# Surrogate-model predictions for known or invented materials

Within ML-hybrid DFT (HSE06), Al on As's site in BaZn2(AsO4)2 [P21/c] (remark: further charges may be stable) is found to have a (-/0) thermodynamic transition level above the valence band edge of 1.50 eV.

Within ML-r²SCAN+rVV10 with HSE06 band edges, the H interstitial in molybdenum sulfoselenide (MoSeS) [P63mc] (remark: further charges may be stable) is found to have a (-/0) thermodynamic transition level above the valence band edge of 1.24 eV.

Within ML-hybrid DFT (HSE06), Mg substituting for Al in B3 aluminium antimonide (remark: further charges may be stable) is found to have a (-/0) thermodynamic transition level above the valence band edge of 0.05 eV.

A Cs-on-Te antisite in Cs10Si4Te3 [R3m] was studied in ML-DD-RSH-CAM (remark: further charges may be stable), where its (-/0) thermodynamic transition level above the valence band edge equals 2.32 eV.

Within ML-hybrid DFT (HSE06), Si substituting for As in SrLaAsSe [R3m] (remark: further charges may be stable) is found to have a (-/0) thermodynamic transition level above the valence band edge of 0.67 eV.

Within ML-hybrid DFT (HSE06), N substituting for O in KLi2P3O9 [P-1] (remark: further charges may be stable) is found to have a (-/0) thermodynamic transition level above the valence band edge of 2.45 eV.

The H interstitial in Ca2PtSnO6 [P21/c] was studied in ML-hybrid DFT (HSE06) (remark: further charges may be stable), where its (-/0) thermodynamic transition level above the valence band edge equals 2.53 eV.

Within ML-r²SCAN+rVV10 with HSE06 band edges, Ga on Te's site in Zn3TeSe2 [Cc] (remark: further charges may be stable) is found to have a (-/0) thermodynamic transition level above the valence band edge of 1.13 eV.